Surrogate-model predictions

niobium(110) (Im-3m) deposited on platinum monogermanide (001) (Pnma)
functional: ML-predicted r2SCAN+rVV10
work of separation: 3.65 J/m²

chromium aluminum carbide (0001) (P6_3/mmc) deposited on thulium(0001) (P6_3/mmc)
functional: ML-predicted r2SCAN+rVV10
work of separation: 3.86 J/m²

Ca2ZnN2(001) (I4/mmm) deposited on Bi2TeO5(100) (Aem2)
functional: ML-predicted r2SCAN+rVV10
work of separation: 0.69 J/m²

strontium titanate (100) (Pm-3m) deposited on SrN2O6(100) (Pa-3)
functional: ML-predicted r2SCAN+rVV10
work of separation: 0.61 J/m²

Pm-3m SrMg(110) on P-6m2 TaN(11-20)
functional: ML-predicted r2SCAN+rVV10
work of separation: 2.31 J/m²

indium(001) (I4/mmm) deposited on Ir3Si(001) (I4/mcm)
functional: ML-predicted r2SCAN+rVV10
work of separation: 3.31 J/m²

radium(110) (Im-3m) deposited on tungsten carbide (10-10) (P-6m2)
functional: ML-predicted r2SCAN+rVV10
work of separation: 2.2 J/m²

palladium(111) (Fm-3m) deposited on thorium(111) (Fm-3m)
functional: ML-predicted r2SCAN+rVV10
work of separation: 4.68 J/m²

tantalum diarsenide (10-1) (C2/m) deposited on silica(101) (I-42d)
functional: ML-predicted r2SCAN+rVV10
remark: this method failed a lab check: work of separation
work of separation: 1.51 J/m²

potassium hexachloropalladate(IV) (110) (Fm-3m) deposited on calcium peroxide (001) (I4/mmm)
functional: ML-predicted r2SCAN+rVV10
work of separation: 0.28 J/m²

SrGa4(112) (I4/mmm) deposited on lead fluoride (110) (Fm-3m)
functional: ML-predicted r2SCAN+rVV10
remark: this method failed a lab check: work of separation
work of separation: 0.75 J/m²

RuGa2(010) (Fddd) deposited on GST(0001) (P-3m1)
functional: ML-predicted r2SCAN+rVV10
work of separation: 0.99 J/m²

CuZn(110)/B-terminated vanadium diboride (0001) (aluminium diboride type) interface
functional: ML-predicted r2SCAN+rVV10
remark: this method has passed no lab check, and failed one on pairs that react
work of separation: 3.09 J/m²

Ba3SnO(110) (Pm-3m) deposited on gadolinium stannate (110) (Fd-3m)
functional: ML-predicted r2SCAN+rVV10
remark: this method failed a lab check: work of separation
work of separation: 1.18 J/m²

C2/c Pd5B2(100) on Pm-3n Nb3Pt(110)
functional: ML-predicted r2SCAN+rVV10
work of separation: 4.13 J/m²

Yb3Si5(10-11) (P-62m) deposited on Pd3Te2(010) (Cmcm)
functional: ML-predicted r2SCAN+rVV10
work of separation: 2.4 J/m²

terbium arsenide (100) (Fm-3m) deposited on zirconium nitride (100) (Fm-3m)
functional: ML-predicted r2SCAN+rVV10
work of separation: 1.32 J/m²

Nb2Se(001) (C2/m) deposited on lanthanum dihydride (111) (Fm-3m)
functional: ML-predicted r2SCAN+rVV10
work of separation: 1.32 J/m²

Pnma ZrPtGe(100) on Fd-3m MgAl2O4(100)
functional: ML-predicted r2SCAN+rVV10
remark: this method failed a lab check: work of separation
work of separation: 2.71 J/m²

P4/mmm PdHg(101) on C2/m In2Ge2O7(110)
functional: ML-predicted r2SCAN+rVV10
remark: this method failed a lab check: work of separation
work of separation: 0.78 J/m²

tungsten carbide (10-10) (P-6m2) deposited on palladium diselenide (001) (Pbca)
functional: ML-predicted r2SCAN+rVV10
remark: this method failed a lab check: work of separation
work of separation: 1.02 J/m²

TiTc(111) (Pm-3m) deposited on Nb3Pt(100) (Pm-3n)
functional: ML-predicted r2SCAN+rVV10
work of separation: 5.22 J/m²

calcium molybdate (001) (I4_1/a) deposited on zinc metatitanate (10-14) (R-3)
functional: ML-predicted r2SCAN+rVV10
work of separation: 0.82 J/m²

tantalum carbide (100) (Fm-3m) deposited on germanium dioxide (100) (P4_2/mnm)
functional: ML-predicted r2SCAN+rVV10
remark: this method failed a lab check: work of separation
work of separation: 1.66 J/m²

yttrium disilicide (11-20) (P6/mmm) deposited on lead(110) (Fm-3m)
functional: ML-predicted r2SCAN+rVV10
work of separation: 0.96 J/m²

Fm-3m Cu(111) on F-43m GaN(111)A
functional: ML-predicted r2SCAN+rVV10
remark: this method failed a lab check: work of separation
work of separation: 2.89 J/m²

P42/mnm MoO2(101) on Pnma BaBr2(001)
functional: ML-predicted r2SCAN+rVV10
remark: this method failed a lab check: work of separation
work of separation: 0.83 J/m²

Ba(110) on Ti-ended Ti3SiC2(0001) (312 MAX structure)
functional: ML-predicted r2SCAN+rVV10
remark: this method has passed no lab check, and failed one on pairs that react
work of separation: 1.69 J/m²

dysprosium(0001) (P6_3/mmc) deposited on platinum(II) sulfide (100) (P4_2/mmc)
functional: ML-predicted r2SCAN+rVV10
remark: this method failed a lab check: work of separation
work of separation: 3.96 J/m²

GST124(0001) (R-3m) deposited on potassium aurate (001) (Pmmm)
functional: ML-predicted r2SCAN+rVV10
work of separation: 0.24 J/m²

nickel monosilicide (001) (Pnma) deposited on barium trisulfide (100) (P-42_1m)
functional: ML-predicted r2SCAN+rVV10
remark: this method failed a lab check: work of separation
work of separation: 1.22 J/m²

Cu3Al(100) (Pmmn) deposited on manganese antimonide (10-11) (P6_3/mmc)
functional: ML-predicted r2SCAN+rVV10
work of separation: 2.11 J/m²